Values estimated by a neural network for possibly hypothetical materials:

monoclinic ScAsO3 (C2/m, monoclinic), (31-1) surface plane by ML-RPBE → adsorption energy of H by RPBE 1.3 eV